These calculated values have been blurred a little, so none is exact

The first-neighbour pair formed by Al at a site normally held by Si and substitutional F on the C site in 4H-SiC was studied in approximate HSE06, where its binding energy (attraction positive) for Al_Si(-1) + F_C(+3) → Al_Si–F_C(+2) equals 2.29 eV.
Within approximate HSE06, the Al_Ga-Zr_Ga complex in beta-Ga2O3 is found to have a binding energy, neutral complex from neutral partners of -0.09 eV.
Within approximate HSE06, a missing oxygen atom beside zirconium at a silicon site in alpha-quartz SiO2 (P3221) is found to have a pair binding energy at total charge 0 of 0.25 eV.
Yttrium on the hafnium site paired with a fluorine interstitial in monoclinic HfO2 (P21/c) was studied in approximate HSE06 (remark: Y_Hf–F_i can rearrange into a lower defect; F_i can rearrange into a lower defect), where its defect-pair binding energy for Y_Hf(-1) + F_i(-1) → Y_Hf–F_i(-2) equals -0.14 eV.
Within approximate HSE06, the V_O-V_O pair in monoclinic ZrO2 is found to have a charge-conserving binding energy for v_O(-1) + v_O(0) → v_O–v_O(-1) of 0.07 eV.
Within approximate HSE06, a nearest-neighbor pair of scandium substituting for gallium and boron in place of one gallium atom in α-GaN is found to have a complex binding energy with E_F at the valence band's top of 0.3 eV.
The 1NN complex of As on the Ga sublattice with the B_Ga substitutional defect in zinc-blende GaAs (F-43m) was studied in approximate HSE06, where its binding energy (positive if they attract) (As_Ga(0) + B_Ga(0) → As_Ga–B_Ga(0)) equals 0.4 eV.
The C_O-Hf_Al pair in alpha-Al2O3 (R-3c) was studied in approximate HSE06 (remark: C_O–Hf_Al(-3) has rearranged away from the named sites; the host may rearrange around C_O–Hf_Al(-3)), where its stabilization energy of the pair in C_O(-2) + Hf_Al(-1) → C_O–Hf_Al(-3) equals 0.71 eV.
A complex of substitutional aluminum on the indium sublattice and a Ga_In substitution in bixbyite In2O3 was studied in approximate HSE06, where its binding energy (positive if they attract) (Fermi level at the host's own trapped hole's level) equals 0.04 eV.
One C atom in place of a host P atom adjacent to substitutional Sn on the In site in zinc-blende InP (F-43m) was studied in approximate HSE06, where its pair binding energy (C_P(-1) + Sn_In(+1) → C_P–Sn_In(0)) equals 0.33 eV.